These calculated values have been blurred a little, so none is exact.

Using approximate r2SCAN with HSE06 band edges, we find that the p-type Schottky barrier for the PdGe/AlGaSb₂(110) interface (remark: this method failed a lab check: a barrier's change between two contacts on one III–V crystal; this method failed a lab check: a barrier's change between two nitrides or other such compounds on Si or Ge) is 0.67 eV.
In the case of the TaIr₃/Si(001) interface (remark: this method failed its lab check), the p-type Schottky barrier from approximate r2SCAN with HSE06 band edges is 1.16 eV.
System: the PtGe₂/Ge(111) interface; functional: approximate r2SCAN with HSE06 band edges; p-type Schottky barrier: about -0.02 eV.
The value we adopt for the approximate r2SCAN with HSE06 band edges p-type Schottky barrier of the ZrBi/Ge(110) interface (remark: this method failed its lab check) is about 0.1 eV.
For a system consisting of amorphous Sc0.6Ga0.4O1.5 on 4H-SiC (remark: a learned potential made the glass), the approximate r2SCAN with hybrid band edges hole tunneling barrier is about 2.0 eV.
In approximate r2SCAN+rVV10 with HSE06 band edges, the p-type Schottky barrier associated with Cmcm HfGe2(001) on P3121 GeO2(10-10) (remark: this method failed a lab check: a barrier's change between two metals on one substrate) is about 3.38 eV.
Note that the approximate r2SCAN with HSE06 band edges p-type Schottky barrier for the LaPd₃/Ge(111) interface (remark: this method failed its lab check) is -0.19 eV.
With exchange and correlation described by approximate r2SCAN with hybrid band edges, the hole tunneling barrier for amorphous Zr0.7Y0.3O1.85 on 4H-SiC (remark: a learned potential made the glass) is about 2.21 eV.
